A machine-learned model estimated all of the following values to approximate the stated functional; they are not calculations or measurements. Some random noise has been added.

Result for a film of Sn(100) on Mo2N(101) with 7.9e14 O atoms per square centimetre at the interface (remark: this method has passed no lab check, and failed one on pairs that react), estimated r²SCAN+rVV10 level, work of separation after relaxation: 1.0 J/m^2.
Density functional theory with estimated r2SCAN puts the relaxed work of separation (cost per unit area of detaching the film, with the impurity on the more favourable face) for the Au(111)/Mo-terminated Mo2B(001) interface with a sheet density of 1.1e15 S atoms per cm² (remark: not checked against measurements) at 0.1 J/m^2.
The estimated HSE06 number for the complex binding energy (neutral defects, positive = bound) of the Se_Ge-Zr_Ge associate in zinc-blende Si0.5Ge0.5 (an ordered alloy) is about 1.60 eV.
The estimated r2SCAN data give the interface segregation energy (referenced to the dopant inside the semiconductor, negative if the best interface site attracts it) for an interstitial S atom at the interface that Si(001) forms with SiO2 (remark: an idealized interface; a learned potential made the glass) as -2.70 eV.
Property: interfacial work of separation (both surfaces relaxed, impurity retained by the one that binds it more strongly); system: Cr(110) on ZrN(110) with Cl at an areal density of 2.3 nm^-2 where the two meet (remark: not checked against measurements); estimated r2SCAN value: 1.6 J/m^2.
